These calculated values have been blurred a little, so none is exact

formula; symmetry; system; functional; remark; result
cuprite Cu2O; -; nearest-neighbour pair of a single Mg atom replacing Cu and Cl occupying one O site; approximate HSE06; Cl_O–Mg_Cu can rearrange into a lower defect; stabilization energy of the pair in Cl_O(0) + Mg_Cu(+1) → Cl_O–Mg_Cu(+1) 0.78 eV
α-quartz SiO2; -; nearest-neighbor pair of interstitial F and Hf in place of one Si atom; approximate HSE06; "Hf_Si–F_i(+1) can rearrange into a lower defect; the host may rearrange around Hf_Si–F_i(0); Hf_Si–F_i can rearrange into a lower defect; the host may rearrange around Hf_Si–F_i(+1)"; +1/0 level relative to the VBM 0.84 eV
SrTiO3; -; Ga interstitial in the +3 charge state, tetragonal; approximate r2SCAN; -; migration barrier (in all three dimensions) 0.22 eV
corundum (Al2O3); -; Ca on Al's site next to Ge on Al's site; approximate HSE06; -; transition level for +2/+1 relative to the VBM 0.44 eV
cubic BN; -; 1NN complex of the H_i defect with a single H interstitial; approximate HSE06; -; thermodynamic +2/0 level above the valence band 1.44 eV
wurtzite AlN; -; first-neighbour pair formed by the B-on-Al substitution and Si at a site normally held by Al; approximate HSE06; -; stabilization energy of the pair in B_Al(0) + Si_Al(+1) → B_Al–Si_Al(+1) 0 eV
HfO2; P21/c; Cu atom at an interstitial site in charge state +2, monoclinic, unpaired electrons: 1; approximate HSE06; -; hopping barrier for long-range diffusion (in all three dimensions) 3.53 eV
monoclinic ZrO2; -; single Cl atom replacing O directly beside the Nb_Zr substitutional defect; approximate HSE06; -; charge transition level (-1/-2) below the conduction band minimum -0.35 eV